Ba1 Cl1 In1 O6 (No. 149)
functional: ML-r²SCAN
remark: without LO-TO splitting
maximum zone-center phonon frequency (no LO-TO splitting): 823 cm^-1

Rb6AuH3Cl2 (C2/m)
functional: ML-r2SCAN+rVV10
m$_e$*: 0.73 mₑ

Sr1 Te4 Y2 (No. 166)
functional: ML-GGA-PBEsol
G-modulus: 13.5 GPa

Cu3 O7 Ru2 Ti4 (No. 123)
functional: ML-r²SCAN
Drude plasma frequency: 3.11 eV

amorphous Si71Ba20Al9 oxynitride with 32% N
functional: ML-r2SCAN+rVV10
remark: a learned potential made the glass
mass density (ρ): 3.38 g/cm^3

Cl6 In1 Na3 (No. 163)
functional: ML-r2SCAN+rVV10
compression modulus: 21.6 GPa

monolayer SnS on Nb(110)
functional: ML-r2SCAN+rVV10 with HSE06 band edges
remark: this method failed a lab check
barrier height Φ$_{Bn}$: 0.94 eV

tetragonal AgYTe$_2$(001)/rhombohedral Cs$_2$O(0001)
functional: ML-r2SCAN+rVV10
remark: this method failed a lab check
work of separation W$_{sep}$: 0.34 J/m²

Bi1 In1 Nd14 O24 (No. 188)
functional: ML-r²SCAN
m$_e$*: 1.20 mₑ

Co on N-terminated diamond(111)
functional: ML-r2SCAN with HSE06 band edges
remark: this method failed a lab check
barrier height Φ$_{Bn}$: 1.71 eV

wurtz-stannite Ag$_2$CdSiS$_4$, Tb atom occupying an Ag lattice site
functional: an ML model of the study of a defect (r2SCAN, against HSE06's band edges, with one trapped carrier's self-interaction removed)
remark: further charges may be stable
E$_{form}$ (mid-gap Fermi level, growth conditions favoring the defect): 2.09 eV

melt-quenched amorphous 59.9SiO$_2$–27.1ZnO–13Al$_2$O$_3$ (mol%)
functional: ML-r2SCAN+rVV10
remark: a learned potential made the glass
energy of formation: -2.75 eV/atom